ThGeSe (space group I4/mmm); ML-r²SCAN; vt: 2.55 km s⁻¹
MnCoYO5 (space group P-1); ML-r²SCAN+U; vt: 3.97 km s⁻¹